Estimated by a model fitted to DFT

Formula, Space group, Case, Method, Remark, Result
monoclinic HfO2, P21/c, interstitial H next to interstitial Li, estimated HSE06, -, pairing energy (> 0 is attractive) for neutral pair from neutral constituents 3.36 eV
monoclinic ordered Hf0.5Zr0.5O2, No. 7, "Mn–Re complex (Mn_Zr–Re_Hf), ordered alloy", ML-predicted HSE06, shallow levels aren't counted, triple donor level (3+/2+) above E_v 1.4 eV
rhombohedral aluminum oxide, No. 167, "interstitial Sn diffusion, corundum, charge state +2", surrogate r2SCAN, -, migration barrier 2.51 eV
zinc-blende silicon carbide, -, Al–Pt complex (Al_Si–Pt_C), ML-estimated HSE06, -, pairing energy (> 0 is attractive) for (Al_Si-Pt_C)^{+} from Al_Si^{-} + Pt_C^{2+} 1.63 eV